Estimated by a model fitted to DFT

We ran ML-HSE06 on a nearest-neighbor Ga_{C}–Sc_{Si} pair in 4H-SiC and found that its binding energy (positive if they attract) (Fermi level at mid-gap) is -0.12 eV.
We ran ML-HSE06 on a nearest-neighbor W_{B}–N_{i} pair in cubic BN and found that its binding energy (positive if they attract) (Fermi level at mid-gap) is 3.07 eV.
When a nearest-neighbor B_{Hf}–W_{Hf} pair in o-HfO2 (Pca21) is calculated with surrogate HSE06 (remark: shallow levels aren't counted), the transition level above valence band (+1/0) is 3.37 eV.
We ran estimated HSE06 on a nearest-neighbor B_{Al}–Ga_{Al} pair in corundum (Al2O3) and found that its binding energy (positive if they attract) (Fermi level at mid-gap) is 0.12 eV.
When a nearest-neighbor Mo_{Si}–K_{i} pair in sinoite (Si2N2O) is calculated with ML-HSE06 (remark: shallow levels aren't counted), the transition level below conduction band (0/-1) is 1.6 eV.
When a nearest-neighbor Al_{C}–Cr_{i} pair in cubic diamond (C) is calculated with estimated HSE06, the binding energy (positive if they attract) (Al_C(-1) + Cr_i(0) → Al_C–Cr_i(-1)) is 1.22 eV.
We ran surrogate HSE06 on a nearest-neighbor v_{O}–H_{i} pair in alpha-quartz SiO2 (P3221) and found that its binding energy (positive if they attract) (v_O(0) + H_i(-1) → v_O–H_i(-1)) is 0.18 eV.
We ran estimated HSE06 on Al on Ga's site next to N on O's site in beta-Ga2O3 (C2/m) (remark: shallow levels aren't counted) and found that its transition level above valence band (+4/+3) is 0.83 eV.